Estimates from a network trained on simulations (not calculations).

We ran ML-r2SCAN on Al2Zn5Cu8Ni4 [Immm] and found that its estimated band gap is 0.00 eV.
When monolayer Bi2Te3 on Ag(100) is calculated with ML-r²SCAN+rVV10 with HSE06 band edges (remark: this method failed a lab check), the electron barrier is -0.81 eV.
When the (0 1 0) surface plane of orthorhombic MoTa2Hf [#71] is calculated with an ML model of the study of adsorption in HSE06+D4 (starting from r²SCAN's structures), the adsorption energy of H by HSE06+D4 is -1.28 eV.
When LaInAg [P-62m] is calculated with ML-r2SCAN, the resistivity at 300 K is 68 μΩ cm.
We ran ML-r²SCAN+rVV10 on a-Si28Te22Se50 (at.%) (remark: a learned potential made the glass) and found that its formation energy is -0.25 eV/atom.
We ran ML-r²SCAN+rVV10 with HSE06 band edges on α-B6O(01-12) contacted by α-Al(111) (remark: this method failed a lab check) and found that its electron barrier is 1.00 eV.
We ran ML-r²SCAN+rVV10 on amorphous Zn73In19Sb8 oxide (remark: a learned potential made the glass) and found that its density is 6.00 g/cm³.
We ran ML-r2SCAN on the (1 1 0) surface plane of cubic ordered Ba1.5Ca1.5Al11PtAu3 [#216] and found that its work function is 3.59 eV.